At the ML-DFT-r2SCAN level, CuCrIrO6 (space group P-31c) shows a stiffness matrix element C11 of 299 GPa. According to ML-r2SCAN + SOC, InC2H6TeCl5 (space group Cmc2_1, No. 36) has a spin-orbit-induced spin splitting in the conduction band of 16.0 meV.